These calculated values have been blurred a little, so none is exact

approximate hybrid DFT (HSE06) run on wurtzite GaN (P63mc), Li on Ga's site next to interstitial H finished: binding energy (positive if they attract) (between neutral defects) = 4.54 eV
approximate hybrid DFT (HSE06) run on beta-gallia, V_O-Ti_Ga associate finished: binding energy (positive if they attract) (between neutral defects) = -0.08 eV
approximate hybrid DFT (HSE06) run on BeO (P63mc), Cl migration by the interstitial mechanism, wurtzite, charge +1 finished: migration barrier (within the (0 0 1) plane) = 1.96 eV
approximate hybrid DFT (HSE06) run on HfO2 (P21/c), In migration by the interstitial mechanism, monoclinic, charge +3 finished: migration barrier (within the (-1 0 2) plane) = 2.28 eV
approximate hybrid DFT (HSE06) run on indium gallium zinc oxide (P2/m, no. 10), Zn_Ga-Hf_In associate, chemically ordered alloy finished: binding energy (positive if they attract) (Hf_In(+1) + Zn_Ga(-1) → Hf_In–Zn_Ga(0)) = 0.77 eV
approximate DFT (r2SCAN) run on corundum aluminium oxide, diffusion of O-site F via O vacancies, q = +3 (remark: The guest and the vacancy have formal charges of one sign, so they may repel, and be kept together only by the definition) finished: migration barrier (in all three dimensions) = 1.52 eV
approximate hybrid DFT (HSE06) run on zinc-blende GaP (F-43m), O on P's site next to Te on P's site (remark: the host may rearrange around O_P–Te_P(0)) finished: binding energy (positive if they attract) (between neutral defects) = 2.2 eV
approximate DFT (r2SCAN) run on BN (F-43m), Fe migration by the vacancy mechanism, zinc-blende, on B's site, paired with a vacancy of B, charge -3, unpaired electrons: 1 finished: migration barrier (in all three dimensions) = 4.7 eV
approximate hybrid DFT (HSE06) run on baddeleyite (zirconium oxide), Ta_Zr-Cl_O associate finished: binding energy (positive if they attract) (Cl_O(+1) + Ta_Zr(0) → Cl_O–Ta_Zr(+1)) = 0.23 eV
approximate hybrid DFT (HSE06) run on ZrSiO4 (I41/amd), P on Si's site next to a vacancy of Si (remark: P_Si–v_Si can rearrange into a lower defect; v_Si(0) can rearrange into a lower defect; the host may rearrange around v_Si(0); v_Si can rearrange into a lower defect) finished: binding energy (positive if they attract) (between neutral defects) = 3.93 eV
approximate hybrid DFT (HSE06) run on c-boron monoarsenide, H_i-Be_B associate finished: transition level below conduction band (0/-2) = 0.71 eV
approximate hybrid DFT (HSE06) run on wurtzite aluminium nitride, C interstitial migration, q = -2 (remark: In r2SCAN a form with the displaced host atom further from the guest, or the host further rearranged, lies up to 0.1 eV below the lowest compact form) finished: migration barrier (in all three dimensions) = 1.76 eV
approximate DFT (r2SCAN) run on HfSiO4 (I41/amd), Pd migration by the interstitial mechanism, zircon-type, charge 0 finished: migration barrier (along [0 0 1]) = 0.47 eV
approximate DFT (r2SCAN) run on fcc platinum, B interstitial migration finished: migration barrier (in all three dimensions) = 1.16 eV
approximate DFT (r2SCAN) run on ZnSe (F-43m), Mo migration by the interstitial mechanism, zinc-blende, charge +3, unpaired electrons: 3 finished: migration barrier (in all three dimensions) = 1.77 eV
approximate hybrid DFT (HSE06) run on c-indium sesquioxide, Sn_In-N_O associate finished: transition level below conduction band (+2/+1) = 1 eV
approximate hybrid DFT (HSE06) run on C (Fd-3m), B on C's site next to O on C's site finished: binding energy (positive if they attract) (B_C(-1) + O_C(+1) → B_C–O_C(0)) = 2.84 eV
approximate hybrid DFT (HSE06) run on 4H-SiC (P63mc), Be on Si's site next to vanadium (V, which isn't a vacancy) on Si's site finished: transition level above valence band (0/-1) = 0.22 eV
approximate hybrid DFT (HSE06) run on alpha-quartz silicon dioxide, F_i-B_Si associate (remark: B_Si–F_i(-2) is lower with its parts further apart; B_Si–F_i can rearrange into a lower defect) finished: transition level above valence band (-1/-2) = 3.89 eV
approximate hybrid DFT (HSE06) run on hafnium zirconate (Pc, no. 7), Si_Hf-C_O associate, chemically ordered alloy finished: transition level below conduction band (+2/+1) = 2.37 eV
approximate hybrid DFT (HSE06) run on zinc blende gallium(III) arsenide, Se_As-Ga_As associate finished: binding energy (positive if they attract) (Ga_As(-1) + Se_As(+1) → Ga_As–Se_As(0)) = 0.12 eV
approximate hybrid DFT (HSE06) run on MgO (Fm-3m), H migration by the interstitial mechanism, rock-salt, charge +1 finished: migration barrier (in all three dimensions) = 0.3 eV
approximate hybrid DFT (HSE06) run on α-quartz GeO2 (P3121), Al on Ge's site next to P on Ge's site finished: binding energy (positive if they attract) (Al_Ge(-1) + P_Ge(+1) → Al_Ge–P_Ge(0)) = 0.97 eV
approximate DFT (r2SCAN) run on zinc blende indium(III) phosphide, Ca interstitial migration, q = +2 finished: migration barrier (in all three dimensions) = 1.12 eV